a-MgO-Al2O3-Ta2O5 (molar ratio 61.1:20.1:18.8) | an ML model of a learned potential | ρ_mass: 4.93 g/cm^3
a-SiO2-CaO-MgO (molar ratio 48:46:6) | an ML model of a learned potential | ρ_mass: 2.96 g/cm^3